Machine-learning estimates (not calculations):

Within ML-r²SCAN with HSE06's shift, non-crystalline Ti0.52Hf0.48Ox (remark: a learned potential made the glass; this method failed a lab check) is found to have a predicted Tauc gap of 4.17 eV.
Within ML-r2SCAN, Pt15Zn4Sn in P4/mmm, #123 is found to have a shear modulus of 74 GPa.
hexagonal magnesium (0001) on top of orthorhombic magnesium heptaboride (001) was studied in ML-r²SCAN+rVV10 (remark: this method failed a lab check), where its work of separation equals 1.99 J/m².
Within ML-r²SCAN+rVV10, amorphous Mo55Y45 oxide (remark: a learned potential made the glass) is found to have a formation energy of -2.97 eV/atom.
A (11-20) slab of CaMg7Zn4O12 in P3m1, #156 was studied in ML-r2SCAN, where its surface energy equals 1.41 J/m2.
Within ML-r²SCAN+rVV10 with HSE06 band edges, Pnma YF3(010) on I-42d CuGaTe2(110) is found to have a valence offset (film less substrate) of -6.04 eV.
letovicite (N3H13S2O8) was studied in ML-r²SCAN+rVV10, where its mean electron mass equals 0.56 m_e.
Within ML-r²SCAN+U, a (100) slab of Ni3Mo2O8(IrO3) in C2/m, #12 (from the bulk band edges) is found to have an ionization energy of 6.67 eV.